tetragonal Ba4 S1 [P-42<sub>1</sub>c, #114]
functional: ML-r²SCAN
phonon cut-off frequency ν<sub>max</sub>: 198 1/cm

tetragonal La1 Ni4 Si8 [I4/mmm, #139]
functional: ML-r²SCAN
633 nm reflectance: 54.4 %

tetragonal Mo2 O7 Tm2 [I4<sub>1</sub>/a, #88]
functional: ML-r2SCAN+U
universal elastic anisotropy index: 0.031

Ni3Si [P2221]
functional: ML-r²SCAN
Debye temperature: 475 K